Crystal	Symmetry	Functional	Energy separation of the spin-split valence bands [meV]
CaPO3F	P21/c	ML-r²SCAN+SOC	0.00
ZnAl2GeN4	Pmn2_1	ML-r²SCAN+SOC	0.03
Sn15H13RbN2OS2	P-1	ML-r²SCAN+SOC	0.00
RbPbPS4	P2_1/m	ML-r²SCAN+SOC	0.00
CsNa2Be6O10Br	Pnma	ML-r²SCAN+SOC	0.00
TlNpF8	P4/nmm	ML-r²SCAN+SOC	0.00
Na2ZnTiSe4	I-4	ML-r²SCAN+SOC	9.50
C2F6Cl4SeTe	P2_1/c	ML-r²SCAN+SOC	0.00
titanium nitride fluoride (TiNF)	Pmmn	ML-r²SCAN+SOC	0.00
Rb2KScP2	Ibam	ML-r²SCAN+SOC	0.00
Y2BeAl2O7	P-42_1m	ML-r²SCAN+SOC	0.04
Bi2Te2O9	Pbcn	ML-r²SCAN+SOC	0.00
Cs4BiSbO	I4mm	ML-r²SCAN+SOC	0.67
CuZrSnO5	C2/c	ML-r²SCAN+SOC	0.00
KY(SO4)2	R-3	ML-r²SCAN+SOC	0.00
C16H12F3BaO3	P-1	ML-r²SCAN+SOC	0.00